Q: What does ML-PBEsol give for Sr6Hf3Zr7Be2As12P4 in I4/mmm?
A: The modulus of elasticity in shear is 45.5 GPa.

Task: estimate the ML-HSE06 result for CuGa3V4O16 in P2/m (remark: without LO-TO splitting).
Answer: highest Γ-point phonon frequency 1030 cm-1